RbAgAl$_{2}$Cl$_{8}$ [Pnnm, orthorhombic] | ML-r2SCAN+rVV10 | distance to the next conduction band 0.84 eV